Surrogate-model predictions

θ-Al2O3, complex of a C atom occupying an Al site and Sc at an Al site; ML-HSE06 (remark: shallow levels aren't counted); transition level for 0/-1 relative to the VBM 4.64 eV